formula & space group & theory & ab-plane hole mass [m0] \\
\hline
Na$_4$GeS$_4$ & P4$_2$/nmc, no. 137 & ML-r2SCAN+rVV10 & 1.86 \\
AuPtF$_6$ & R$\bar{3}$, no. 148 & ML-r2SCAN & 3.6 \\